A fitted model's guesses.

| crystal | space group | method | energy separation of the spin-split conduction bands [meV] |
|---|---|---|---|
| orthorhombic Sr₃GeSe₄ | Pmn2₁ | ML-r2SCAN+SOC | 0.2 |
| trigonal RbCrBrO₆ | P312 | ML-r2SCAN+SOC | 2.9 |
| monoclinic C₄H₁₂AlIr | P2₁/c | ML-r2SCAN+SOC | 0.0 |
| tetragonal Na₂Ca(O₂)₂ | I4̄2d | ML-r2SCAN+SOC | 0.0 |
| Sr3(BO3)2 | R-3c | ML-r2SCAN+SOC | 0.0 |
| HgInAlTeSe3 | P1 | ML-r2SCAN+SOC | 0.9 |
| BiAlP2S8 | P222 | ML-r2SCAN+SOC | 79.5 |
| cubic (NH₄)₂LiInF₆ | Fm3̄m | ML-r2SCAN+SOC | 0.0 |